These calculated values have been blurred a little, so none is exact.

The entry for substitutional Sb on Ge or Si sites at the Si₀.₇₅Ge₀.₂₅/Si(110) interface (2D concentration of 1.19×10¹⁴ atoms per cm²) (remark: the alloy is an ordered stand-in) records the approximate HSE06 segregation energy (from the interior of Si) as 0.1 eV.
Applied to In substituting for Ge or Si at the Si/Si₀.₇₅Ge₀.₂₅(001) interface (2D concentration of 0.83×10¹⁴ atoms per cm²) (remark: the alloy is an ordered stand-in), approximate r²SCAN gives the segregation energy (from the interior of Si) as about -0.22 eV.
Q: What is the approximate r²SCAN segregation energy (from the interior of AlN) for substitutional As on the N site at the AlN/GaN(0001) interface (2D concentration of 0.71×10¹⁴ atoms per cm²)? A: -1.34 eV.
The approximate HSE06 result for the segregation energy (from the interior of In0.5Al0.5P) of H as an interstitial at the interface of In0.5Al0.5P on In0.5Ga0.5P(001) (1.55×10¹⁴ per cm²) is about 0.0 eV.
The approximate HSE06 value of the segregation energy (from the interior of Ge) for O as an interstitial at the interface of Ge on Si0.25Ge0.75(001) (1.59×10¹⁴ per cm²) (remark: the alloy is an ordered stand-in) is about -1.8 eV.
